{"formula": "GdCsS₂", "sg": "R-3m", "xc": "ML-r2SCAN+rVV10", "remark": "without LO-TO splitting", "ω_max(Γ) [cm^-1]": 269}